Machine-learning estimates, not calculations

With ML-HSE06, we obtain for Si<sub>Ga</sub>-C<sub>i</sub> in α-GaN a binding energy (positive if they attract) (Si_Ga(+1) + C_i(0) → Si_Ga–C_i(+1)) of 0.4 eV.

Calculations on La<sub>Ga</sub>-Si<sub>Ga</sub> in CuAu-I ordered InGaAs<sub>2</sub> (alloy with ordered site occupancy) with ML-estimated HSE06 yield a binding energy (positive if they attract) (Fermi level at mid-gap) of 0.11 eV.